Q: What does ML-r2SCAN and r2SCAN+rVV10 give for Mg2CdZn2Te5 (C2, No. 5)?
A: The ε(0) is 9.

Q: What does ML-r2SCAN give for an amorphous SiO2/HfO2 gate stack with SrO_x dipole layer (remark: a learned potential made the glass; this method failed a lab check; the HfO2 is largely crystalline)?
A: The ΔVt is -1.15 V.

Q: What does ML-r2SCAN+rVV10 give for Al-terminated Nb2AlC(0001) (211 MAX structure) with a Pd(001) overlayer (remark: this method failed a lab check)?
A: The reversible work per unit area to separate the interface into two free surfaces is 5.0 J/m^2.

Q: What does ML-r2SCAN give for CaCu2Ge8O20 (P-421c)?
A: The predicted E_gap is 1.3 eV.

Task: estimate the ML-HSE06 with spin–orbit coupling result for InAlN (In content 31.25%)/AlGaN (Al content 56.25%) on ZnO(0001) (remark: this method failed a lab check).
Answer: Ev(first layer) - Ev(second layer) 0.2 eV

Task: estimate the ML-r2SCAN result for the (111) surface of NbIrPt2 (P4/mmm).
Answer: DFT-r2SCAN adsorption energy of atomic sulfur -2.3 eV

Q: What does ML-r2SCAN give for Dy4In3Ni3Se2I3O22 (P-1)?
A: The electronic part of the relative permittivity (εel) is 4.4.

Task: estimate the ML-r2SCAN result for the (001) facet of Na2Ba2LuB3N6 (Fmmm, No. 69).
Answer: ionization potential (IP) 2.1 eV

Task: estimate the ML-r2SCAN+U result for Ca2V11O27 (P-1, No. 2).
Answer: ΔEf -2.5 eV per atom

Task: estimate the ML-r2SCAN result for Zn3Cu6NiPd2 (Amm2).
Answer: elastic shear modulus 52 GPa

Task: estimate the ML-r2SCAN result for the neutral Ge vacancy (V_Ge) in ScPdGe (P-62m, No. 189) (Ge-rich).
Answer: E_form 2.0 eV

Q: What does ML-r2SCAN give for Sc3TiP4 (Cmmm, No. 65)?
A: The intraband plasma frequency is 3.9 eV.

Q: What does ML-HSE06 with spin-orbit coupling where it matters, averaged at 300 K give for CoP2 (Pna21)?
A: The direction-averaged hole mass from HSE06 is 0.7 m_e.

Task: estimate the ML-r2SCAN result for crystalline AlTaC2 on amorphous HfO2 (remark: a learned potential made the glass).
Answer: unrelaxed work of separation 2.1 J/m^2

Task: estimate the ML model of a learned potential result for amorphous Y61S30Sr9 oxynitride with 8% N.
Answer: mass density 4.6 g/cm3

Q: What does ML-RPBE give for the (100) facet of Sr10Ga10I3Cl2 (Cm, No. 8)?
A: The E_ads(H) from RPBE is -0.3 eV.